Surrogate-model predictions

Task: estimate the surrogate r²SCAN+rVV10 result for B20 PdGa(111)/orthorhombic hafnium pentatelluride (010).
Answer: work per unit area to separate the interface into two free surfaces 1.05 J/m²

Q: What does surrogate r²SCAN+rVV10 give for the titanium(0001)–Ru-ended ruthenium monosilicide (111) interface (remark: this method has passed no lab check, and failed one on pairs that react)?
A: The reversible work per unit area to separate the interface into two free surfaces is 5.08 J/m².

Task: estimate the surrogate r²SCAN+rVV10 result for I-4 ZnIn2Te4(100) on P63cm GdInO3(10-10).
Answer: work per unit area to separate the interface into two free surfaces 0.82 J/m²

Q: What does surrogate r²SCAN+rVV10 give for the molybdenum(110)–B-ended niobium diboride (0001) interface (remark: this method has passed no lab check, and failed one on pairs that react)?
A: The reversible work per unit area to separate the interface into two free surfaces is 5.09 J/m².

Task: estimate the surrogate r²SCAN+rVV10 result for P63/mmc Ti2AlN(0001) on F-43m LuNiSb(110) (remark: this method failed a lab check: work of separation).
Answer: work per unit area to separate the interface into two free surfaces 3.41 J/m²

Q: What does surrogate r²SCAN+rVV10 give for AlB2-type yttrium disilicide (10-10)/η′-Cu6Sn5(110)?
A: The work per unit area to separate the interface into two free surfaces is 1.79 J/m².

Task: estimate the surrogate r²SCAN+rVV10 result for cubic ZrRu(110)/hexagonal lead iodide (0001) (remark: this method failed a lab check: work of separation).
Answer: work per unit area to separate the interface into two free surfaces 1.24 J/m²

Task: estimate the surrogate r²SCAN+rVV10 result for tetragonal SmSF(001)/cubic strontium selenide (100).
Answer: work per unit area to separate the interface into two free surfaces 0.39 J/m²

Q: What does surrogate r²SCAN+rVV10 give for B2 TbMg(100)/chalcopyrite magnesium germanium phosphide (001) (remark: this method failed a lab check: work of separation)?
A: The work per unit area to separate the interface into two free surfaces is 2.89 J/m².

Task: estimate the surrogate r²SCAN+rVV10 result for Pm-3m SrTl(100) on Fd-3m YIr2(100).
Answer: work per unit area to separate the interface into two free surfaces 2.42 J/m²

Task: estimate the surrogate r²SCAN+rVV10 result for tetragonal zirconia(100)/rhombohedral ferric oxide (01-12).
Answer: work per unit area to separate the interface into two free surfaces 1.87 J/m²

Q: What does surrogate r²SCAN+rVV10 give for the platinum(001)–quartz-structured germanium dioxide (0001) interface (remark: this method failed a lab check: a work of adhesion's change between two substrates)?
A: The reversible work per unit area to separate the interface into two free surfaces is 0.44 J/m².

Task: estimate the surrogate r²SCAN+rVV10 result for Pmmn CuTe(001) on I4/mmm Li2CN2(101) (remark: this method failed a lab check: work of separation).
Answer: work per unit area to separate the interface into two free surfaces 0.28 J/m²

Task: estimate the surrogate r²SCAN+rVV10 result for rhombohedral PdCoO2(0001)/hexagonal Ta5N6(0001).
Answer: work per unit area to separate the interface into two free surfaces 4.7 J/m²

Q: What does surrogate r²SCAN+rVV10 give for hexagonal niobium nitride (10-12)/cubic sodium bromide (100) (remark: this method failed a lab check: work of separation)?
A: The work per unit area to separate the interface into two free surfaces is 0.98 J/m².

Task: estimate the surrogate r²SCAN+rVV10 result for trigonal Ni2In3(0001)/bcc lithium(110).
Answer: work per unit area to separate the interface into two free surfaces 2.11 J/m²